Slide 4: LiCr5O8 at a glance
ML-estimated band gap: 2.27 eV
Slide 4: CuGaV₂Te₄ at a glance
ML-estimated band gap: 0.33 eV
Slide 4: DyBr0.25Cl0.75O at a glance
ML-estimated band gap: 5.33 eV
Slide 4: ZnRb₆Te₄ at a glance
ML-estimated band gap: 2.81 eV
Slide 4: K₃Ce₀.₀₁Nd₀.₉₉P₂O₈ at a glance
ML-estimated band gap: 7.34 eV
Slide 4: Ba₃Rb₂As₄S₁₄ at a glance
ML-estimated band gap: 2.53 eV
Slide 4: Al2Ge0.75Si0.25O5 at a glance
ML-estimated band gap: 6.65 eV
Slide 4: Cd₄As₁.₉P₀.₁Br₃ at a glance
ML-estimated band gap: 1.90 eV